These calculated values have been blurred a little, so none is exact.

The Schottky barrier height for electrons that approximate r2SCAN+rVV10 with HSE06 band edges assigns to ML phosphorene in contact with Mo(100) (remark: the sheet didn't stay whole; this method failed a lab check: a barrier's change between two contacts, against spectra) is about 0.82 eV.
Method: approximate r2SCAN with hybrid band edges; property: electron injection barrier; structure: amorphous Nb0.5Sn0.5O1.37N0.59 on top of GaN (remark: a learned potential made the glass; this method failed a lab check: barrier for electrons); value: about 0.29 eV.
For amorphous Mg0.7Ta0.3O1.45 on top of Ge (remark: a learned potential made the glass; this method failed its lab check), the electron injection barrier expected from approximate r2SCAN with hybrid band edges is 2.64 eV.
Here the Schottky barrier height for electrons for the interface between Ni4B3 and Si(110) (remark: this method failed its lab check) is given by approximate r2SCAN with HSE06 band edges as 0.7 eV.
Approximate r2SCAN+rVV10 with HSE06 band edges Schottky barrier height for electrons for the TiN(001)–BaO(110) interface: 0.0 eV.
In the approximate r2SCAN with HSE06 band edges description of the interface between Ta and β-Ga2O3(-201) (remark: this method failed its lab check), the Schottky barrier height for electrons is 0.04 eV.
For the Rh(001)–CuAlO2(01−12) interface, the approximate r2SCAN+rVV10 with HSE06 band edges Schottky barrier height for electrons is 2.12 eV.
The Schottky barrier height for electrons obtained with approximate r2SCAN+rVV10 with HSE06 band edges for cubic PbSe(100) covered by rhombohedral Ni3Se2(10-11) (remark: this method failed a lab check: a barrier's change between two metals on one substrate) is about -0.44 eV.
The predicted Schottky barrier height for electrons for Cu2As on Si(001) (remark: this method failed its lab check), using approximate r2SCAN with HSE06 band edges, is 0.3 eV.
Result for the interface between Nb3Au and AlN(000-1) (remark: this method failed its lab check), approximate r2SCAN with HSE06 band edges level, Schottky barrier height for electrons: 1.8 eV.
Using approximate r2SCAN+rVV10 with HSE06 band edges, we find that the Schottky barrier height for electrons for tetragonal Cu2ZnSiTe4(001) covered by cubic ZrC(100) (remark: this method failed a lab check: a barrier's change between two metals on one substrate) is 0.73 eV.
Density functional theory with approximate r2SCAN with HSE06 band edges puts the Schottky barrier height for electrons for the interface between RuO2 and AlP(001) (remark: this method failed a lab check: a barrier's change between two contacts on one III–V crystal; this method failed a lab check: a barrier's change between two nitrides or other such compounds on Si or Ge) at 1.1 eV.
When the Al(001)–MgO(001) interface is treated with approximate r2SCAN+rVV10 with HSE06 band edges, the Schottky barrier height for electrons is 3.61 eV.
Going by approximate r2SCAN+rVV10 with HSE06 band edges, the Schottky barrier height for electrons for tetragonal BaTiO3(100) covered by tetragonal TiAl(110) (remark: this method failed a lab check: a barrier's change between two metals on one substrate) should be about -0.1 eV.
